Please note that all values here are machine-learned estimates of the indicated method's results, not actual calculations or measurements. Some random noise has been added.

Q: What is the ML-estimated HSE06 binding energy (energy released when two neutral defects form a neutral pair) for a defect pair in HfO2 (Pca21) with Cu at an interstitial site next to a single Al interstitial? A: 0.1 eV.
System: a vacant O site in fluorite CeO2 after capturing one Li atom in an interstitial position; functional: ML-estimated HSE06; neutral complex binding energy: 1.4 eV.
Estimated binding energy (separated minus paired, all defects neutral) for the C-on-Sc substitution directly beside the Sc vacancy in bixbyite Sc2O3 (ML-estimated HSE06): about 4.4 eV.
ML-estimated HSE06 puts the complex binding energy (sum of the two neutral formation energies minus that of the neutral pair) for Hf at a site normally held by In and an interstitial Li atom on neighbouring sites in InGaZnO4 (P2/m) at 0.5 eV.
For SrTiO3 (I4/mcm) containing the Mn interstitial and C on the O sublattice as nearest neighbours (remark: all defects neutral), the ML-estimated HSE06 defect-pair binding energy is 4.36 eV.
ML-estimated HSE06 neutral complex binding energy for the N_O substitutional defect with C at a site normally held by O as its nearest neighbour in ZrSiO4 (I41/amd): 1.4 eV.
System: a complex of the S_N substitutional defect and interstitial Mo at nearest-neighbour separation in bulk hexagonal BN; functional: ML-estimated HSE06; binding energy (energy released when two neutral defects form a neutral pair): 1.3 eV.
